Estimated by a model fitted to DFT

surrogate HSE06 hybrid DFT predicts that a pair made of a Ca atom occupying an In lattice site and a Ti atom occupying a Ga lattice site in Ga1 In1 O4 Zn1 (space group P2/m, monoclinic) (alloy in an ordered configuration) (remark: shallow levels aren't counted) has a (+/0) defect level above the top of the valence band of 0.15 eV.
ML-predicted HSE06 hybrid DFT predicts that a pair made of a La atom occupying a Ga lattice site and a Li atom occupying a Ga lattice site in monoclinic Ga₂O₃ (remark: shallow levels aren't counted) has a (+/0) defect level above the top of the valence band of 1.17 eV.
ML-predicted HSE06 hybrid DFT predicts that a pair made of a P atom occupying a Si lattice site and the Co interstitial in 3C-SiC (space group F4̄3m, cubic) (remark: shallow levels aren't counted) has a (3+/2+) defect level above the top of the valence band of 0.09 eV.
ML-estimated HSE06 hybrid DFT gives a pair made of an As atom occupying a Hf lattice site and the F interstitial in polar orthorhombic HfO₂ (space group Pca2₁, orthorhombic) (remark: shallow levels aren't counted) a (0/2-) defect level above the top of the valence band of 3.5 eV.
ML-estimated HSE06 hybrid DFT gives a pair made of a Na atom occupying a Ga lattice site and the H interstitial in wurtzite GaN (space group P6₃mc, hexagonal) (remark: shallow levels aren't counted) a (0/-) defect level above the top of the valence band of 0.65 eV.
ML-predicted HSE06 hybrid DFT predicts that a pair made of a P atom occupying a Si lattice site and a Sn atom occupying a Si lattice site in beta-Si₃N₄ (remark: shallow levels aren't counted) has a (3-/5-) defect level above the top of the valence band of 5.63 eV.
ML-HSE06 hybrid DFT predicts that Nb on Al's site next to a vacancy of N in wurtzite AlN (space group P63mc) (remark: shallow levels aren't counted) has a (0/-) defect level above the top of the valence band of 4.21 eV.
estimated HSE06 hybrid DFT predicts that Mo on In's site next to W on In's site in bixbyite In2O3 (space group Ia-3) (remark: shallow levels aren't counted) has a (5+/4+) defect level above the top of the valence band of 1.34 eV.